| crystal | functional | remark | valence-band edge of the first layer above that of the second layer [eV] |
|---|---|---|---|
| Ga0.0625In0.9375As/GaSb0.3125As0.6875 interface (substrate: InP(001)) | ML-HSE06 + SOC | this method failed a lab check | -0.20 |
| In0.1875Al0.8125As0.625P0.375/Al0.9375Ga0.0625As on InAs0.6875P0.3125(001) | ML-HSE06 + SOC | this method failed a lab check | -0.05 |
| Al0.25Ga0.75N/In0.0625Al0.4375Ga0.5N on Al0.1875Ga0.8125N(0001) | ML-HSE06 + SOC | this method failed a lab check | 0.04 |
| In0.75Al0.25As0.375P0.625/In0.4375Al0.4375Ga0.125As interface (substrate: InP(001)) | ML-HSE06 + SOC | this method failed a lab check | -0.15 |
| InAs0.0625P0.9375/Al0.75Ga0.25As0.8125P0.1875 on GaAs(001) | ML-HSE06 + SOC | this method failed a lab check | 0.22 |
| Al0.5In0.5Sb/In0.25Al0.625Ga0.125Sb interface (substrate: In0.5Al0.5As0.25Sb0.75(001)) | ML-HSE06 + SOC | this method failed a lab check | 0.11 |
| Ge0.25Si0.75/Sn0.125Si0.875 interface (substrate: Si0.75Ge0.25(001)) | ML-HSE06 + SOC | this method failed a lab check | -0.23 |
| CdTe/Cd0.6875Zn0.3125Te interface (substrate: CdTe(001)) | ML-HSE06 + SOC | this method failed a lab check | -0.07 |
| Cd0.4375Zn0.5625S/Ge interface (substrate: Si0.75Ge0.25(001)) | ML-HSE06 + SOC | this method failed a lab check | -2.06 |
| CdS0.375Se0.5625Te0.0625/Ga0.9375In0.0625Sb interface (substrate: InP(001)) | ML-HSE06 + SOC | this method failed a lab check | -1.61 |
| MgTe0.1875S0.8125/AlSb0.875As0.125 interface (substrate: In0.3125Ga0.6875As(001)) | ML-HSE06 + SOC | this method failed a lab check | -2.06 |
| Ge0.96875Si0.03125/Ge0.90625Si0.09375 interface (substrate: Si(001)) | ML-HSE06 + SOC | this method failed a lab check | 0.07 |
| Ga0.9375Al0.0625Sb/GaP0.6875As0.3125 interface (substrate: Al0.8125Ga0.1875Sb(001)) | ML-HSE06 + SOC | this method failed a lab check | 0.26 |
| Sn0.125Ge0.875/Ge0.78125Si0.21875 interface (substrate: Si0.25Ge0.75(001)) | ML-HSE06 + SOC | this method failed a lab check | 0.49 |
| Ga0.25In0.75As/Ga0.1875Al0.8125Sb interface (substrate: In0.4375Ga0.5625As(001)) | ML-HSE06 + SOC | this method failed a lab check | -0.49 |
| Al0.6875Ga0.3125As/AlAs0.6875P0.3125 on In0.75Ga0.25P(001) | ML-HSE06 + SOC | this method failed a lab check | 0.25 |
| In0.6875Ga0.3125As/Al0.125Ga0.875As0.9375Sb0.0625 on Si0.25Ge0.75(001) | ML-HSE06 + SOC | this method failed a lab check | 0.21 |
| GaSb/Al0.125Ga0.875As0.0625Sb0.9375 interface (substrate: InP(001)) | ML-HSE06 + SOC | this method failed a lab check | 0.10 |
| In0.75Al0.25As/In0.0625Al0.5Ga0.4375Sb on In0.125Al0.875Sb(001) | ML-HSE06 + SOC | this method failed a lab check | -0.33 |
| Al0.5625In0.4375As/MgSe interface (substrate: In0.75Al0.25P(001)) | ML-HSE06 + SOC | this method failed a lab check | 1.64 |
| Mg0.125Cd0.875S/AlAs interface (substrate: InP(001)) | ML-HSE06 + SOC | this method failed a lab check | -1.22 |
| GaSb0.8125As0.1875/GaAs interface (substrate: GaAs(001)) | ML-HSE06 + SOC | this method failed a lab check | 0.99 |
| Al0.9375Ga0.0625As0.375P0.625/Al0.4375Ga0.5625As0.3125P0.6875 interface (substrate: GaAs(001)) | ML-HSE06 + SOC | this method failed a lab check | -0.28 |
| CdTe/Cd0.875Mg0.125Se0.375Te0.625 on CdTe(001) | ML-HSE06 + SOC | this method failed a lab check | 0.17 |